Provenance: each value below was estimated by a machine-learned model emulating the named method, and none was calculated or measured. Some random noise has been added.

Checked the ML-predicted HSE06 complex binding energy for neutral defects (positive if bound) for Pt on Hf's site next to Sb on Hf's site in HfZrO4 (Pc, an ordered alloy) and got 4.3 eV.
At the ML-predicted HSE06 level, the pairing energy for neutral defects (energy released on pairing) for a barium–manganese defect pair (Ba<sub>Ge</sub>–Mn<sub>Si</sub>) in zinc blende GeSi (No. 216, an ordered alloy) is 2.07 eV.
We consider YCu<sub>2</sub> on Si(111) with a single Zn interstitial at the interface (remark: an idealized interface), for which the ML-predicted r2SCAN interfacial segregation energy is about -2.4 eV.
The ML-predicted HSE06 result for the binding energy (positive if they attract) (between neutral defects) of Fe at an interstitial site adjacent to Fe at an interstitial site in quartz (SiO2) (P3_221) is 1.38 eV.
If ML-predicted HSE06 is used for the (As(O)–Sn(In)) defect complex in cubic indium oxide, the resulting pair binding energy (positive if bound) for neutral defects is 0.6 eV.
Within the ML-predicted r2SCAN+rVV10 approximation, the relaxed adhesion energy (work per area to split the interface, minimized over which surface keeps the impurity) for Fe(110) deposited over 3/4 ML of Mg on O-ended PdCoO<sub>2</sub>(0001) (remark: this method has passed no lab check, and failed one on pairs that react) takes the value 4.30 J/m^2.
The binding energy (positive if they attract) (between neutral defects) that ML-predicted HSE06 assigns to the complex formed by Na in an interstitial position and a S-for-P substitution in 3C-GaP is 0.45 eV.
We report the ML-predicted HSE06 pairing energy for neutral pair from neutral constituents (positive if bound) for Bi on O's site next to Pt on Al's site in α-Al2O3 (R-3c) as about 1.1 eV.
The entry for substitutional oxygen paired with substitutional sulfur in Si records the ML-predicted HSE06 binding energy (positive = bound) for neutral defects as 2.3 eV.
For the E_bind for neutral defects (energy cost of separating the pair) for a pair made of a Ba atom occupying a Si lattice site and a W atom occupying a Si lattice site in zinc blende SiGe (F-43m, atomically ordered alloy), the ML-predicted HSE06 value is 0.5 eV.
For the (Ta_Si–Pd_Si) defect complex in zinc-blende Si0.5Ge0.5 (atomically ordered alloy), we find the ML-predicted HSE06 complex binding energy (neutral pair from neutral constituents, positive if bound) to be 2.2 eV.
As for a Ca substitutional on Si complexed with a Be substitutional on Si in 4H-silicon carbide, the pair binding energy for neutral pair from neutral constituents (energy released on pairing) with ML-predicted HSE06 comes out at 0.42 eV.
The binding energy of the complex (neutral defects, energy cost of separating the pair) for the V$_\text{B}$–Cl$_\text{i}$ center in zinc-blende BN, according to ML-predicted HSE06, is 9.1 eV.
Evaluating the work of separation after relaxation for Ta-ended Ta<sub>2</sub>N(0001) coated with In(101), with 1.08 ML of Cl at the boundary (remark: not checked against measurements) with ML-predicted r2SCAN gives 0.12 J/m^2.
